| formula | functional | remark | result |
|---|---|---|---|
| trigonal Pr2O2S(0001)/tetragonal GeO2(110) | ML-r2SCAN+rVV10 with HSE06 band edges | 4f levels left out | VBO (Pr2O2S − GeO2) 2.04 eV |
| orthorhombic SrGd2O4(001)/hexagonal ZnO(10-10) | ML-r2SCAN+rVV10 with HSE06 band edges | 4f levels left out | VBO (SrGd2O4 − ZnO) -0.02 eV |